Rough figures, taken from calculations and perturbed at random.

Evaluating the migration barrier (in all three dimensions) for N migration by the interstitial mechanism in Nb (Im-3m, bcc) with approximate r2SCAN gives 0.77 eV.
What does approximate HSE06 give for the migration barrier (along [0 0 1]) of interstitial H (H_i) diffusion in zircon-type ZrSiO4 (I4_1/amd, No. 141, q = +1)? 0.08 eV.
Approximate r2SCAN puts the migration barrier (along [1 0 0]) for La migration by the vacancy mechanism in TiO2 (I41/amd, anatase, on Ti's site, paired with a vacancy of Ti, charge -5) at 2.6 eV.
Estimated migration barrier (within the (0 0 1) plane) for interstitial N (N_i) diffusion in bulk 2H-WSe2 (P6_3/mmc, No. 194, q = 0, unpaired electrons: 1) (approximate r2SCAN): about 2.36 eV.
For reference, the approximate r2SCAN migration barrier (in all three dimensions) for V_Ni-mediated Cu_Ni diffusion in fcc Ni (Fm-3m, No. 225) is about 1.50 eV.
The short answer is that the approximate r2SCAN migration barrier (in all three dimensions) for interstitial Ni (Ni_i) diffusion in zinc-blende GaP (F-43m, No. 216, q = 0) is about 1.3 eV.
Method: approximate r2SCAN; property: migration barrier (within the (0 0 1) plane); structure: V_Se-mediated O_Se diffusion in bulk 2H-WSe2 (P6_3/mmc, No. 194, q = 0); value: 3.67 eV.
This section concerns interstitial La (La_i) diffusion in ordered zinc-blende Si0.5Ge0.5 (F-43m, No. 216, q = +3) (remark: In r2SCAN, at the highest saddle, a mostly empty level lies below the host's valence edge, so the defect may not quite hold this charge there; At the highest saddle the closed shell isn't the lowest electronic state), whose migration barrier (in all three dimensions) in approximate r2SCAN is about 1.50 eV.
As for interstitial B (B_i) diffusion in zinc-blende CdTe (F-43m, No. 216, q = +3), the migration barrier (in all three dimensions) with approximate HSE06 comes out at about 1.4 eV.
As for P migration by the interstitial mechanism in WSe2 (P63/mmc, bulk 2H, charge +1) (remark: r2SCAN's barrier changed by +0.12 eV from the smaller supercell to the larger, so it may not be converged in the cell's size; At the lowest form or the saddle a carrier is only weakly bound, and spreads over much of the supercell), the migration barrier (within the (0 0 1) plane) with approximate HSE06 comes out at about 1.31 eV.
Density functional theory with approximate r2SCAN puts the migration barrier (in all three dimensions) for Te migration by the vacancy mechanism in AlAs (F-43m, zinc-blende, on As's site, paired with a vacancy of As, charge 0) at about 2.9 eV.
Question: For interstitial Al (Al_i) diffusion in diamond-cubic C (Fd-3m, No. 227, q = +1), what is the migration barrier (in all three dimensions) in approximate r2SCAN? Answer: 0.60 eV.
The predicted migration barrier (within the (0 0 1) plane) for interstitial N (N_i) diffusion in bulk 2H-WSe2 (P6_3/mmc, No. 194, q = -1), using approximate r2SCAN, is about 2.44 eV.
With exchange and correlation described by approximate r2SCAN, the migration barrier (within the (0 0 1) plane) for V_Se-mediated O_Se diffusion in bulk 2H-WSe2 (P6_3/mmc, No. 194, q = 0) is 3.0 eV.
Modelling V_Zn-mediated Cu_Zn diffusion in zinc-blende ZnS (F-43m, No. 216, q = -2, unpaired electrons: 1) with approximate r2SCAN, one finds that the migration barrier (in all three dimensions) is 0.8 eV.
Note that the approximate r2SCAN migration barrier (along [0 1 0]) for interstitial Ge (Ge_i) diffusion in ordered crystalline InGaZnO4 (P2/m, No. 10, q = +2) is about 1.84 eV.
With exchange and correlation described by approximate r2SCAN, the migration barrier (in all three dimensions) for interstitial He (He_i) diffusion in zinc-blende ZnTe (F-43m, No. 216, q = 0) is 0.48 eV.
